# Surrogate-model predictions for materials that may not exist

At the ML model of a dielectric-dependent hybrid + spin-orbit coupling level, the junction between KNbO₃ and SrZrO₃ grown on NdScO₃(001) (remark: this method failed a lab check) shows an electron barrier from the first layer into the second of 2.50 eV. According to an ML model of a dielectric-dependent hybrid + spin-orbit coupling, the junction between Sr₀.₅Ca₀.₅SnO₃ and LaGa₀.₂₅Sc₀.₇₅O₃ grown on SrTiO₃(001) (remark: this method failed a lab check) has an electron barrier from the first layer into the second of 2.30 eV. At the ML model of a dielectric-dependent hybrid + spin-orbit coupling level, β-Al1.25In0.25Ga0.5O3/β-Al1.5Ga0.5O3 on β-Al0.75Ga1.25O3(−201) (remark: this method failed a lab check) shows an electron barrier from the first layer into the second of 0.49 eV. At the ML model of a dielectric-dependent hybrid + spin-orbit coupling level, the junction between SrSnO₃ and YInO₃ grown on CaHfO₃(001) (remark: this method failed a lab check) shows an electron barrier from the first layer into the second of 1.29 eV. According to an ML model of a dielectric-dependent hybrid + spin-orbit coupling, the junction between PbHf₀.₂₅Ge₀.₇₅O₃ and La₀.₅Bi₀.₅ScO₃ grown on SrTiO₃(001) (remark: this method failed a lab check) has an electron barrier from the first layer into the second of 0.82 eV. At the ML model of a dielectric-dependent hybrid + spin-orbit coupling level, the junction between AgNbO₃ and LaAl₀.₅Y₀.₅O₃ grown on BaHf₀.₂₅Ti₀.₇₅O₃(001) (remark: this method failed a lab check) shows an electron barrier from the first layer into the second of 3.56 eV. According to an ML model of a dielectric-dependent hybrid + spin-orbit coupling, Sr0.5Pb0.5ZrO3/KTaO3 on SrTiO3(001) (remark: this method failed a lab check) has an electron barrier from the first layer into the second of -1.42 eV. At the ML model of a dielectric-dependent hybrid + spin-orbit coupling level, the junction between KTa₀.₅Nb₀.₅O₃ and KNbO₃ grown on BaSn₀.₅Ti₀.₅O₃(001) (remark: this method failed a lab check) shows an electron barrier from the first layer into the second of -0.30 eV. According to an ML model of a dielectric-dependent hybrid + spin-orbit coupling, the junction between BaZrO₃ and KNbO₃ grown on BaZr₀.₅Sn₀.₅O₃(001) (remark: this method failed a lab check) has an electron barrier from the first layer into the second of -2.06 eV. At the ML model of a dielectric-dependent hybrid + spin-orbit coupling level, the junction between SrSn₀.₅Ge₀.₅O₃ and BaTi₀.₅Ge₀.₅O₃ grown on SrTiO₃(001) (remark: this method failed a lab check) shows an electron barrier from the first layer into the second of 1.36 eV. At the ML model of a dielectric-dependent hybrid + spin-orbit coupling level, the junction between β-Al₁.₅In₀.₅O₃ and β-Al₁.₅Ga₀.₅O₃ grown on β-Al₁.₂₅Ga₀.₇₅O₃(2̄01) (remark: this method failed a lab check) shows an electron barrier from the first layer into the second of 0.40 eV. At the ML model of a dielectric-dependent hybrid + spin-orbit coupling level, KNbO3/SrHf0.25Ge0.75O3 on BaTi0.25Ge0.75O3(001) (remark: this method failed a lab check) shows an electron barrier from the first layer into the second of 1.59 eV. According to an ML model of a dielectric-dependent hybrid + spin-orbit coupling, the junction between LaAl₀.₅Sc₀.₅O₃ and Ba₀.₅Sr₀.₅ZrO₃ grown on BaSnO₃(001) (remark: this method failed a lab check) has an electron barrier from the first layer into the second of -0.97 eV. According to an ML model of a dielectric-dependent hybrid + spin-orbit coupling, the junction between Sr₀.₅Pb₀.₅SnO₃ and NaTa₀.₅Sb₀.₅O₃ grown on SrTiO₃(001) (remark: this method failed a lab check) has an electron barrier from the first layer into the second of 0.60 eV. According to an ML model of a dielectric-dependent hybrid + spin-orbit coupling, the junction between β-Al₀.₇₅In₀.₂₅GaO₃ and β-AlGaO₃ grown on β-Al₁.₂₅In₀.₅Ga₀.₂₅O₃(010) (remark: this method failed a lab check) has an electron barrier from the first layer into the second of 0.56 eV. At the ML model of a dielectric-dependent hybrid + spin-orbit coupling level, β-Al0.75Ga1.25O3/β-Al0.75In0.25GaO3 on β-AlGaO3(010) (remark: this method failed a lab check) shows an electron barrier from the first layer into the second of -0.34 eV. According to an ML model of a dielectric-dependent hybrid + spin-orbit coupling, the junction between BiAl₀.₂₅Sc₀.₇₅O₃ and Sr₀.₅Ca₀.₅Zr₀.₇₅Ti₀.₂₅O₃ grown on BaTi₀.₇₅Ge₀.₂₅O₃(001) (remark: this method failed a lab check) has an electron barrier from the first layer into the second of 0.26 eV. According to an ML model of a dielectric-dependent hybrid + spin-orbit coupling, the junction between BaSnO₃ and KTa₀.₂₅Nb₀.₇₅O₃ grown on LaGaO₃(001) (remark: this method failed a lab check) has an electron barrier from the first layer into the second of -0.31 eV. According to an ML model of a dielectric-dependent hybrid + spin-orbit coupling, NaTaO3/LaGa0.5Sc0.5O3 on BaTiO3(001) (remark: this method failed a lab check) has an electron barrier from the first layer into the second of 2.49 eV. At the ML model of a dielectric-dependent hybrid + spin-orbit coupling level, the junction between β-Al₁.₂₅Ga₀.₇₅O₃ and β-Al₁.₂₅In₀.₂₅Ga₀.₅O₃ grown on β-Al₁.₅In₀.₂₅Ga₀.₂₅O₃(2̄01) (remark: this method failed a lab check) shows an electron barrier from the first layer into the second of -0.30 eV. At the ML model of a dielectric-dependent hybrid + spin-orbit coupling level, the junction between CaSnO₃ and LaSc₀.₇₅Lu₀.₂₅O₃ grown on K₀.₅Ag₀.₅Ta₀.₇₅Sb₀.₂₅O₃(001) (remark: this method failed a lab check) shows an electron barrier from the first layer into the second of 2.43 eV. According to an ML model of a dielectric-dependent hybrid + spin-orbit coupling, the junction between β-Al₀.₂₅In₀.₅Ga₁.₂₅O₃ and β-AlGaO₃ grown on β-Al₁.₅Ga₀.₅O₃(010) (remark: this method failed a lab check) has an electron barrier from the first layer into the second of 1.62 eV. According to an ML model of a dielectric-dependent hybrid + spin-orbit coupling, β-Al0.75In0.5Ga0.75O3/β-Al1.5In0.5O3 on β-Al0.25In0.25Ga1.5O3(010) (remark: this method failed a lab check) has an electron barrier from the first layer into the second of 0.85 eV. At the ML model of a dielectric-dependent hybrid + spin-orbit coupling level, LaLuO3/PbSnO3 on La0.5Y0.5ScO3(001) (remark: this method failed a lab check) shows an electron barrier from the first layer into the second of -3.40 eV.